- Sr2GaNbO6 (Fm-3m), Cl on O's site, in the growth that favours it most: ML-r2SCAN with HSE06 band edges (remark: further charges may be stable) formation energy with Fermi level in mid gap 2.0 eV
- rhombohedral Ba1 C4 Mg3 O12 (R32), Tl(Mg), in the growth that favours it most: ML-r2SCAN with HSE06 band edges (remark: further charges may be stable) formation energy with Fermi level in mid gap 1.1 eV
- monoclinic Ag2 Ge1 Hg1 S4 (Pc), Y(Hg), in the growth that favours it most: ML-r2SCAN with HSE06 band edges (remark: further charges may be stable) formation energy with Fermi level in mid gap 0.7 eV
- BaPtO3 (Pnma), Y on Ba's site, in the growth that favours it most: ML-r2SCAN with HSE06 band edges (remark: further charges may be stable) formation energy with Fermi level in mid gap 1.3 eV
- orthorhombic ordered Mg0.25Cd0.75Te (Amm2), Li(Cd), in the growth that favours it most: ML-r2SCAN+rVV10 with HSE06 band edges (remark: further charges may be stable) formation energy with Fermi level in mid gap 0.2 eV
- rhombohedral calcium vanadium oxide (Ca3V2O8) (R-3c), Vac(V), in the growth that favours it most: ML-r2SCAN with HSE06 band edges (remark: further charges may be stable) formation energy with Fermi level in mid gap 4.9 eV
- orthorhombic calcium niobium oxide (CaNb2O4) (Pbcm), V(O), in the growth that favours it most: ML-r2SCAN with HSE06 band edges (remark: further charges may be stable) formation energy with Fermi level in mid gap 1.2 eV
- rhombohedral B9 In2 O18 Sc1 (R-3m), In(i), in the growth that favours it most: ML-r2SCAN with HSE06 band edges (remark: further charges may be stable) formation energy with Fermi level in mid gap 2.4 eV
- orthorhombic Cu3 Nb1 S2 Se2 (Cmm2), Hf(Nb), in the growth that favours it most: ML-r2SCAN with HSE06 band edges (remark: further charges may be stable) formation energy with Fermi level in mid gap 0.3 eV
- AgMg2GaTe4 (I-42m), interstitial C: an ML model of the study of a defect (r2SCAN+rVV10, against HSE06's band edges, with one trapped carrier's self-interaction removed) (remark: further charges may be stable) defect's formation energy in mid-gap, under the growth that favours it 4.7 eV
- monoclinic Al2 Cu2 S3 Se1 (C2), V(Cu), in the growth that favours it most: ML-r2SCAN+rVV10 with HSE06 band edges (remark: further charges may be stable) formation energy with Fermi level in mid gap -0.5 eV
- rhombohedral calcium platinum oxide (Ca2Pt3O8) (R-3m), V(Ca), in the growth that favours it most: ML-r2SCAN with HSE06 band edges (remark: further charges may be stable) formation energy with Fermi level in mid gap 1.5 eV